Surrogate-model predictions for known or invented materials (not simulated directly).

Compound	Theory	Remark	Result
ZrO₂(110) [Pca2₁] with a CdS(11-20) [P6₃mc] overlayer, fit 3	ML-r2SCAN+rVV10 with HSE06 band edges	-	VBO (CdS − ZrO₂) 1.43 eV
P21/m HfS3(001) on Pn-3m Cu2O(111)	ML-r2SCAN+rVV10 with HSE06 band edges	-	VBO (HfS₃ − Cu₂O) -0.80 eV
BaWO₄(001) [I4₁/a] with a La₄O₄Se₃(100) [Amm2] overlayer	ML-r2SCAN+rVV10 with HSE06 band edges	-	VBO (La₄O₄Se₃ − BaWO₄) 3.11 eV
TiPtGe(100) [F-43m] with a HgCdTe₂(100) [P-4m2] [zincblende (110)] overlayer, fit 3	ML-r2SCAN+rVV10 with HSE06 band edges	-	VBO (HgCdTe₂ − TiPtGe) -0.37 eV
ZnS(110) [F-43m] with a CaSnO₃(10-14) [R-3] overlayer	ML-r2SCAN+rVV10 with HSE06 band edges	-	VBO (CaSnO₃ − ZnS) -1.90 eV
BAsO₄(100) [I-4] with an InOF(011) [Fddd] overlayer	ML-r2SCAN+rVV10 with HSE06 band edges	-	VBO (InOF − BAsO₄) 1.90 eV
F-43m CdS(110) on Pnna GeAsSe(001)	ML-r2SCAN+rVV10 with HSE06 band edges	-	VBO (CdS − GeAsSe) -0.32 eV
Ga₂Te₅(101) [I4/m] with a NdCuS₂(001) [P2₁/c] overlayer	ML-r2SCAN+rVV10 with HSE06 band edges	4f levels left out	VBO (NdCuS₂ − Ga₂Te₅) -0.18 eV
CuAlTe₂(103) [I-42d] with a LaAlO₃(01-12) [R-3c] overlayer	ML-r2SCAN+rVV10 with HSE06 band edges	-	VBO (LaAlO₃ − CuAlTe₂) -2.44 eV
Cmc21 Bi2GeO5(110) on P63/mmc SrAgP(10-12)	ML-r2SCAN+rVV10 with HSE06 band edges	-	VBO (Bi₂GeO₅ − SrAgP) -3.40 eV
AlP(100) [F-43m] with a CaCd₂As₂(0001) [P-3m1] overlayer, fit 2	ML-r2SCAN+rVV10 with HSE06 band edges	-	VBO (CaCd₂As₂ − AlP) 0.91 eV
LiCl(100) [Fm-3m] with a BN(0001) [P6₃/mmc] overlayer	ML-r2SCAN+rVV10 with HSE06 band edges	-	VBO (BN − LiCl) 1.13 eV
CuInO₂(01-12) [R-3m] with a CsCuO(010) [Cmcm] overlayer	ML-r2SCAN+rVV10 with HSE06 band edges	-	VBO (CsCuO − CuInO₂) 0.79 eV
CaZnF₄(112) [I4₁/a] with a Tl₂O(0001) [R-3m] overlayer	ML-r2SCAN+rVV10 with HSE06 band edges	-	VBO (Tl₂O − CaZnF₄) 5.14 eV
P42/m PdS(101) on Cmc21 Zn2PN3(100)	ML-r2SCAN+rVV10 with HSE06 band edges	-	VBO (PdS − Zn₂PN₃) 0.40 eV
MoSe₂(0001) [P6₃/mmc] with a Ba₂ZnO₃(001) [C2/c] overlayer	ML-r2SCAN+rVV10 with HSE06 band edges	-	VBO (Ba₂ZnO₃ − MoSe₂) -0.49 eV